Estimates from a network trained on simulations.

When a neutral F vacancy defect (v_F) in BaNaF₃ in No. 221 (F-rich) is calculated with ML-DFT (r2SCAN), the defect formation energy without geometry optimisation is 6.5 eV.

We ran ML-DFT (r2SCAN) on a neutral O vacancy defect (v_O) in SrBa₂SiO in No. 123 (O-rich) and found that its defect formation energy without geometry optimisation is 7.1 eV.

We ran ML-DFT (r2SCAN) on a neutral Au vacancy defect (v_Au) in Au₂Sc in No. 147 (Au-rich) and found that its defect formation energy without geometry optimisation is 1.60 eV.

We ran ML-DFT (r2SCAN) on a neutral Al vacancy in GaAlN2 in Pmc21 (Al-rich) and found that its defect formation energy without geometry optimisation is 10.2 eV.

When a neutral In vacancy in Al4In2Sb3As3 in P21 (In-rich) is calculated with ML-r2SCAN+rVV10, the defect formation energy without geometry optimisation is 3.65 eV.

When a neutral Sc vacancy defect (v_Sc) in Y₇ScN₈ in No. 225 (Sc-rich) is calculated with ML-DFT (r2SCAN), the defect formation energy without geometry optimisation is 11.7 eV.

When a neutral Co vacancy in Co2TiAu in Fm-3m (Co-rich) is calculated with ML-DFT (r2SCAN), the defect formation energy without geometry optimisation is 0.80 eV.

We ran ML-r2SCAN+rVV10 on a neutral Te vacancy defect (v_Te) in Sn₅Sr₃Te₁₂ in No. 230 (Te-rich) and found that its defect formation energy without geometry optimisation is 1.16 eV.

We ran ML-DFT (r2SCAN) on a neutral La vacancy in LaIr5Sb in P4/mmm (La-rich) and found that its defect formation energy without geometry optimisation is 5.6 eV.

When a neutral W vacancy in W2B in I4/mcm (W-rich) is calculated with ML-DFT (r2SCAN), the defect formation energy without geometry optimisation is 2.70 eV.

When a neutral Si vacancy in SiP in I4mm (Si-rich) is calculated with ML-DFT (r2SCAN), the defect formation energy without geometry optimisation is 2.52 eV.

When a neutral Sb vacancy in ThSb3O6 in R-3 (Sb-rich) is calculated with ML-DFT (r2SCAN), the defect formation energy without geometry optimisation is 6.7 eV.